Rough figures, taken from calculations and perturbed at random.

Turning to PtTe2 on GaS (remark: this method failed a lab check: barrier for holes), the approximate r2SCAN+rVV10 with HSE06 band edges band offset VBM(GaS) − VBM(PtTe2) amounts to -2.6 eV.
Question: For HfNI on ZrS3 (remark: this method failed a lab check: barrier for holes), what is the band offset VBM(ZrS3) − VBM(HfNI) in approximate r2SCAN+rVV10 with HSE06 band edges? Answer: about -1.65 eV.
Question: For SbI3 on phosphorene (remark: this method failed a lab check: barrier for holes), what is the band offset VBM(phosphorene) − VBM(SbI3) in approximate r2SCAN+rVV10 with HSE06 band edges? Answer: about 1.0 eV.
Here the band offset VBM(PtSeTe) − VBM(phosphorene) for phosphorene on PtSeTe (remark: this method failed a lab check: barrier for holes) is given by approximate r2SCAN+rVV10 with HSE06 band edges as 0.85 eV.
The approximate r2SCAN+rVV10 with HSE06 band edges number for the band offset VBM(phosphorene) − VBM(HfSe3) of a HfSe3/phosphorene heterobilayer (remark: this method failed a lab check: barrier for holes) is 0.92 eV.
Density functional theory with approximate r2SCAN+rVV10 with HSE06 band edges puts the band offset VBM(phosphorene) − VBM(ZrNCl) for ZrNCl on phosphorene (remark: this method failed a lab check: barrier for holes) at 1.72 eV.
The band offset VBM(ZrSeS) − VBM(ZrS2) that approximate r2SCAN+rVV10 with HSE06 band edges assigns to a ZrS2/ZrSeS heterobilayer (remark: this method failed a lab check: barrier for holes) is about 0.93 eV.
Approximate r2SCAN+rVV10 with HSE06 band edges band offset VBM(WSe2) − VBM(MoSTe) for MoSTe on WSe2 (remark: this method failed a lab check: barrier for holes): -0.46 eV.
